# Approximate values from a learned model for real and hypothetical materials

Calculations on BaTb2O4 (space group P21/m) with ML-r2SCAN yield a static k value of 17.